Surrogate-model predictions for materials that may not exist

La2SrO4 in P4/mnc | ML-HSE06 hybrid DFT | estimated energy gap 4.60 eV
UK4O5 (100) surface in P4_2/mnm | ML-r2SCAN meta-GGA | valence band maximum below the vacuum level 3.18 eV
LiNbO2 in P63/mmc | ML-r2SCAN meta-GGA | direction-averaged coefficient of linear thermal expansion (CLTE) at 300 K 11.5 ppm/K
Al(110)/RuAl2(001) | ML-r²SCAN+rVV10 with HSE06 band edges (remark: this method failed a lab check) | n-SBH 0.71 eV